Surrogate-model predictions

Crystal & Theory & Remark & Result \\
\hline
Fe$_3$Si (110) on a ZnGeN$_2$ (100) substrate & ML-r2SCAN+rVV10 & this method failed a lab check: work of separation & work of separation per unit area 2.33 J/m² \\
Pt$_2$Ge$_3$ (100) on an AlB$_2$ (0001) substrate & ML-r2SCAN+rVV10 & - & work of separation per unit area 3.02 J/m² \\
P21/m Ta2Se3(10-1) on P2/c MgWO4(010) & ML-r2SCAN+rVV10 & this method failed a lab check: work of separation & work of separation per unit area 0.44 J/m² \\
AgMg (110) coating on BaSO$_4$ (100) (baryte type) & ML-r2SCAN+rVV10 & this method failed a lab check: a work of adhesion's change between two substrates & interface separation energy 0.63 J/m² \\
TbAs (100) on a Ti$_5$Si$_4$ (001) substrate & ML-r2SCAN+rVV10 & - & work of separation per unit area 1.91 J/m² \\
La (111) coating on Al-terminated Ta$_2$AlC (0001) (211 MAX type) & ML-r2SCAN+rVV10 & this method has passed no lab check, and failed one on pairs that react & interface separation energy 2.54 J/m² \\
Im-3m Ta(110) on Cmcm HfTe5(010) & ML-r2SCAN+rVV10 & - & work of separation per unit area 1.76 J/m² \\
P6/mmm NbAu2(10-10) on P4/nmm LaCuOS(101) & ML-r2SCAN+rVV10 & this method failed a lab check: work of separation & work of separation per unit area 2.57 J/m² \\
Cu$_2$SnTe$_3$ (101) on a ZrSe$_2$ (0001) substrate & ML-r2SCAN+rVV10 & this method failed a lab check: work of separation & work of separation per unit area 0.37 J/m² \\
BaCu$_2$Se$_2$ (001) on a GaSb (110) substrate & ML-r2SCAN+rVV10 & - & work of separation per unit area 0.65 J/m² \\
LaBi (100) on a Sr$_3$SnO (100) substrate & ML-r2SCAN+rVV10 & - & work of separation per unit area 0.99 J/m² \\
Fm-3m YH2(111) on P63/mmc Li3P(10-10) & ML-r2SCAN+rVV10 & this method failed a lab check: work of separation & work of separation per unit area 0.72 J/m² \\
Al (111) on a Nb$_2$GaC (0001) substrate & ML-r2SCAN+rVV10 & - & work of separation per unit area 3.9 J/m² \\
Ca (001) coating on MoO$_2$ ($\bar{1}$01) (tugarinovite type) & ML-r2SCAN+rVV10 & this method has passed no lab check, and failed one on pairs that react & interface separation energy 2.53 J/m² \\
I-42d AgGaS2(101) on P4/nmm Ba2OTe(001) & ML-r2SCAN+rVV10 & - & work of separation per unit area 0.62 J/m² \\
Cd (0001) coating on YF$_3$ (111) (β-YF3 type) & ML-r2SCAN+rVV10 & this method failed a lab check: a work of adhesion's change between two substrates & interface separation energy 0.37 J/m² \\
ZrN (100) on a VP (10$\bar{1}$0) substrate & ML-r2SCAN+rVV10 & - & work of separation per unit area 2.11 J/m² \\
Ca (001) coating on B-terminated Mo$_2$B (001) (CuAl2 type) & ML-r2SCAN+rVV10 & this method has passed no lab check, and failed one on pairs that react & interface separation energy 2.48 J/m² \\
Pm-3m TbMg(110) on P63/mmc MnAs(10-10) & ML-r2SCAN+rVV10 & - & work of separation per unit area 2.07 J/m² \\
LaZn (110) on an YTaO$_4$ (001) substrate & ML-r2SCAN+rVV10 & this method failed a lab check: work of separation & work of separation per unit area 1.42 J/m² \\
Ru$_7$B$_3$ (0001) on a Cr$_5$B$_3$ (112) substrate & ML-r2SCAN+rVV10 & - & work of separation per unit area 5.84 J/m² \\
TiN (100) on a ScAuSn (100) substrate & ML-r2SCAN+rVV10 & this method failed a lab check: work of separation & work of separation per unit area 1.12 J/m² \\
PrPt$_2$ (110) on a Ga$_2$Se$_3$ (010) substrate & ML-r2SCAN+rVV10 & this method failed a lab check: work of separation & work of separation per unit area 1.77 J/m² \\
Cd(0001) on HfGeO4(112) (scheelite structure) & ML-r2SCAN+rVV10 & this method failed a lab check: a work of adhesion's change between two substrates & interface separation energy 0.92 J/m² \\
Ti (10$\bar{1}$1) on a TeO$_2$ (100) substrate & ML-r2SCAN+rVV10 & this method failed a lab check: work of separation & work of separation per unit area 6.53 J/m² \\
Pm-3m TaIr3(100) on Fm-3m Ag(111) & ML-r2SCAN+rVV10 & - & work of separation per unit area 3.4 J/m² \\
Ru$_5$Si$_3$ (010) on a HfB$_2$ (0001) substrate & ML-r2SCAN+rVV10 & - & work of separation per unit area 5.51 J/m² \\
CuAl$_2$ (211) on a GaSb (110) substrate & ML-r2SCAN+rVV10 & this method failed a lab check: work of separation & work of separation per unit area 1.15 J/m² \\
Hf$_3$AlN (010) on a LaPt$_2$ (110) substrate & ML-r2SCAN+rVV10 & - & work of separation per unit area 4.17 J/m² \\
Al(111) on Sr-ended SrVO3(001) (cubic perovskite structure) & ML-r2SCAN+rVV10 & this method has passed no lab check, and failed one on pairs that react & interface separation energy 0.86 J/m² \\
Ti$_2$GaC (0001) on a BaSe$_3$ (100) substrate & ML-r2SCAN+rVV10 & this method failed a lab check: work of separation & work of separation per unit area 4.05 J/m² \\
TaAs$_2$ (20$\bar{1}$) on a Ni$_2$B (101) substrate & ML-r2SCAN+rVV10 & - & work of separation per unit area 2.71 J/m² \\